Learned estimates of DFT results (not first-principles results)

ML-r2SCAN run on tetragonal SrIn2ZrN4 in No. 121, at a temperature of 300 K finished: median vg (heat carriers) = 2.7 km s⁻¹
ML-r2SCAN run on cubic BiIrO in No. 198, at a temperature of 300 K finished: median vg (heat carriers) = 2.0 km s⁻¹
ML-r²SCAN+rVV10 run on C6O3N6 in P212121, at 300 K finished: median vg (heat carriers) = 3.1 km s⁻¹
ML-r2SCAN run on Cs2NpTa3O12 in R-3m, at 300 K finished: median vg (heat carriers) = 2.3 km s⁻¹
ML-r2SCAN run on Sc2VO4(PO4) in I-4m2, at 300 K finished: median vg (heat carriers) = 3.8 km s⁻¹
ML-r²SCAN+U run on trigonal PrMnSbO6 in No. 149, at a temperature of 300 K finished: median vg (heat carriers) = 2.9 km s⁻¹
ML-r2SCAN run on NaNpSbO6 in P312, at 300 K finished: median vg (heat carriers) = 2.5 km s⁻¹
ML-r²SCAN+rVV10 run on trigonal Sr3Te2Se in No. 164, at a temperature of 300 K finished: median vg (heat carriers) = 1.8 km s⁻¹
ML-r²SCAN+rVV10 run on monoclinic Sr30Te10Se15S3O2 in No. 8, at a temperature of 300 K finished: median vg (heat carriers) = 1.9 km s⁻¹
ML-r²SCAN+U run on tetragonal indium oxyfluoride in No. 84, at a temperature of 300 K finished: median vg (heat carriers) = 2.6 km s⁻¹
ML-r²SCAN+rVV10 run on rhombohedral yttrium(III) chloride in No. 148, at a temperature of 300 K finished: median vg (heat carriers) = 1.7 km s⁻¹
ML-r2SCAN run on monoclinic lutetium oxyorthosilicate in No. 14, at a temperature of 300 K finished: median vg (heat carriers) = 2.6 km s⁻¹
ML-r2SCAN run on monoclinic K3Gd(PO4)2 in No. 11, at a temperature of 300 K finished: median vg (heat carriers) = 2.5 km s⁻¹
ML-r2SCAN run on AgPdO(PO4) in P-1, at 300 K finished: median vg (heat carriers) = 2.2 km s⁻¹
ML-r²SCAN+rVV10 run on tetragonal Al2SbAs in No. 122, at a temperature of 300 K finished: median vg (heat carriers) = 2.6 km s⁻¹
ML-r2SCAN run on Na2Si4O9 in P63/m, at 300 K finished: median vg (heat carriers) = 3.8 km s⁻¹